Surrogate-model predictions

At the ML-r2SCAN+rVV10 level, ZrGeO4(001) [I4_1/a]/K2S3(100) [Cmc2_1] shows an interface separation energy of 0.6 J m-2.